Values estimated by a neural network for real and hypothetical materials.

## LaNiTeN6 (space group C2, no. 5)
ML-HSE06 results
predicted band gap: 1.12 eV

## radium gold oxide Ra6AuO2 (space group C2/c, no. 15)
ML-HSE06 results
predicted band gap: 0.00 eV

## La8Dy4Te3Au3Se6 (space group P-4, no. 81)
ML-HSE06 results
remark: 4f levels left out
predicted band gap: 0.00 eV

## BaRh2B2N (space group I4/mmm)
ML-HSE06 results
predicted band gap: 0.00 eV

## Mg2Mn2GePdO10 (space group P-1, no. 2)
ML-HSE06 results
predicted band gap: 2.79 eV

## C12H32Br2CaO10 (space group P-1, no. 2)
ML-HSE06 results
predicted band gap: 6.18 eV

## palladium rhodium fluoride Pd3RhF6 (space group Cmmm, no. 65)
ML-HSE06 results
predicted band gap: 0.32 eV

## cesium niobium chloride CsNb2Cl11 (space group P-1, no. 2)
ML-HSE06 results
predicted band gap: 3.28 eV

## calcium tungsten oxide CaW2O6 (space group Pnnm, no. 58)
ML-HSE06 results
predicted band gap: 0.23 eV

## Na5C4S2 (space group Cmcm, no. 63)
ML-HSE06 results
predicted band gap: 0.00 eV

## ordered Sr0.5Ca0.5Cl2 (space group I4_1/amd, no. 141)
ML-HSE06 results
predicted band gap: 6.72 eV

## CaInGaSeO3 (space group P1, no. 1)
ML-HSE06 results
predicted band gap: 2.75 eV

## C12H13CdI2N5 (space group P-1, no. 2)
ML-DD-r²SCANH with spin-orbit coupling results
predicted band gap: 4.11 eV

## rubidium copper europium bromide Rb2CuEuBr6 (space group Fm-3m, no. 225)
ML-HSE06 results
predicted band gap: 0.00 eV

## Sn7SiO16 (space group Immm)
ML-HSE06 results
predicted band gap: 2.96 eV

## K3Rb6Gd2ScBr18 (space group Cmm2, no. 35)
ML-HSE06 results
predicted band gap: 4.71 eV

## Ag2HgGeF8 (space group P2/m)
ML-GW (G0W0@r²SCAN) results
predicted band gap: 3.86 eV

## C6H22N2O6P2 (space group P2_1/c, no. 14)
ML-HSE06 results
predicted band gap: 7.59 eV

## Cu2FeGeO4 (space group I-42m, no. 121)
ML-GW (G0W0@r²SCAN) results
predicted band gap: 0.73 eV

## strontium cadmium fluoride Sr3CdF8 (space group Pm-3m, no. 221)
ML-HSE06 results
predicted band gap: 7.13 eV

## AlBS3 (space group Cmc2_1, no. 36)
ML-HSE06 results
predicted band gap: 3.17 eV

## PtTe16S7O56 (space group Pm, no. 6)
ML-HSE06 results
predicted band gap: 2.78 eV

## strontium copper nickel fluoride SrCuNi2F8 (space group Cmmm, no. 65)
ML-HSE06 results
predicted band gap: 4.30 eV

## Sr25CaSn3GeO35 (space group Pm-3m, no. 221)
ML-DD-r²SCANH with spin-orbit coupling results
predicted band gap: 4.05 eV